Estimates for ideal, clean interfaces

rhombohedral PtTe(0001) covered by hexagonal SrPd$_{5}$(0001)
functional: ML-estimated r2SCAN+rVV10
ideal work of separation (W$_{sep}$): 1.97 J/m²

γ-Sr$_{2}$GeSe$_{4}$(010) covered by tetragonal Zr$_{5}$Te$_{4}$(100)
functional: ML-estimated r2SCAN+rVV10
remark: this method failed a lab check: work of separation
ideal work of separation (W$_{sep}$): 0.61 J/m²

fluorite-type NiSi$_{2}$(110) covered by CsCl-type YbIn(110)
functional: ML-estimated r2SCAN+rVV10
ideal work of separation (W$_{sep}$): 2.38 J/m²

Cmcm LaRh(010) on R-3m B13C2(0001)
functional: ML-estimated r2SCAN+rVV10
ideal work of separation (W$_{sep}$): 3.06 J/m²

orthorhombic Ag$_{2}$BaSnS$_{4}$(010) covered by rhombohedral Bi$_{2}$Se$_{3}$(0001)
functional: ML-estimated r2SCAN+rVV10
ideal work of separation (W$_{sep}$): 0.24 J/m²

Pna21 CdP2(010) on Fm-3m Rb2PtCl6(100)
functional: ML-estimated r2SCAN+rVV10
ideal work of separation (W$_{sep}$): 0.52 J/m²

cubic PtAl(110) covered by hexagonal Ti(0001)
functional: ML-estimated r2SCAN+rVV10
ideal work of separation (W$_{sep}$): 4.61 J/m²

monoclinic TaSb$_{2}$(001) covered by orthorhombic ScGe$_{2}$(021)
functional: ML-estimated r2SCAN+rVV10
ideal work of separation (W$_{sep}$): 2.41 J/m²

tetragonal Ta$_{5}$Si$_{3}$(110) covered by CsCl-type NdZn(110)
functional: ML-estimated r2SCAN+rVV10
ideal work of separation (W$_{sep}$): 3.15 J/m²

monoclinic Pt$_{3}$Si(10$\bar{1}$) covered by hexagonal Ti$_{2}$AlC(0001)
functional: ML-estimated r2SCAN+rVV10
ideal work of separation (W$_{sep}$): 5.06 J/m²

cubic RbF(100) covered by cubic AlAs(110)
functional: ML-estimated r2SCAN+rVV10
ideal work of separation (W$_{sep}$): 0.21 J/m²

tetragonal BaTiO$_{3}$(110) covered by cubic Nb$_{3}$Al$_{2}$C(110)
functional: ML-estimated r2SCAN+rVV10
remark: this method failed a lab check: work of separation
ideal work of separation (W$_{sep}$): 1.97 J/m²